Machine-learning estimates, not calculations

{"compound": "m-HfO2", "system": "one P atom in place of a host Hf atom next to a single Si atom replacing Hf", "method": "surrogate HSE06", "binding energy of the neutral pair [eV]": 0.74}
{"compound": "4H-silicon carbide", "space_group": "P63mc", "system": "platinum replacing silicon next to vanadium replacing silicon", "method": "surrogate hybrid DFT (HSE06)", "E_bind ((Pt_{Si}-vanadium_{Si})• from Pt_{Si}× + vanadium_{Si}•, positive if bound) [eV]": 0.33}